Estimates for ideal, clean interfaces

rhombohedral CaCN2(01-12)/rhombohedral B(01-12) junction by ML-r2SCAN+rVV10 => work of separation 1.67 J/m²
orthorhombic PtSi(011)/trigonal Sb2Te(0001) junction by ML-r2SCAN+rVV10 => work of separation 0.83 J/m²
γ-Ni(111)/A-Nd2O3(0001) junction by ML-r2SCAN+rVV10 (remark: this method failed a lab check: work of separation) => work of separation 1.51 J/m²
zircon-type ZrSiO4(110)/tetragonal LuPO4(110) junction by ML-r2SCAN+rVV10 => work of separation 1.26 J/m²
antifluorite Na2O(110)/cubic TiPtSn(110) junction by ML-r2SCAN+rVV10 => work of separation 1.65 J/m²
P63mc AlN(10-10) on Pnma PbBr2(101) by ML-r2SCAN+rVV10 => work of separation 1.06 J/m²
tetragonal NbPd3(001)/FeSi-type PdGa(100) junction by ML-r2SCAN+rVV10 => work of separation 3.33 J/m²
Fm-3m HfO2(110) on F-43m ZnSe(110) by ML-r2SCAN+rVV10 => work of separation 0.76 J/m²
L12 ThRh3(100)/NaCl-type GdSb(100) junction by ML-r2SCAN+rVV10 => work of separation 3.7 J/m²